V2MoO8 (010) (Cmm2) contacted by Al (110) (Fm-3m)
functional: ML-r²SCAN+rVV10 with HSE06 band edges
remark: this method failed a lab check
Schottky barrier to the conduction band: -0.21 eV

AgInS2 (101) (I-42d) contacted by Nb (110) (Im-3m)
functional: ML-r²SCAN+rVV10 with HSE06 band edges
remark: this method failed a lab check
Schottky barrier to the conduction band: 0.10 eV

ZnRh2O4 (111) (Fd-3m) contacted by Sc2C (0001) (P-3m1)
functional: ML-r²SCAN+rVV10 with HSE06 band edges
remark: this method failed a lab check
Schottky barrier to the conduction band: 0.82 eV

Sr3GeO (010) (Pnma) contacted by V3Sn (100) (Pm-3n), fit 3
functional: ML-r²SCAN+rVV10 with HSE06 band edges
remark: this method failed a lab check
Schottky barrier to the conduction band: 0.76 eV

BaSe (100) (Fm-3m) contacted by Pd2Si (0001) (P-62m), fit 2
functional: ML-r²SCAN+rVV10 with HSE06 band edges
remark: this method failed a lab check
Schottky barrier to the conduction band: 0.81 eV

Pm-3n Nb3Pt(110) on R-3m Ba2NF(10-14)
functional: ML-r²SCAN+rVV10 with HSE06 band edges
remark: this method failed a lab check
Schottky barrier to the conduction band: 0.11 eV

Y2SiO5 (10-1) (C2/c) contacted by Ti (10-11) (P63/mmc)
functional: ML-r²SCAN+rVV10 with HSE06 band edges
remark: this method failed a lab check
Schottky barrier to the conduction band: 1.43 eV

Sr3V2O8 (0001) (R-3m) contacted by ZrW2 (110) (Fd-3m)
functional: ML-r²SCAN+rVV10 with HSE06 band edges
remark: this method failed a lab check
Schottky barrier to the conduction band: 0.51 eV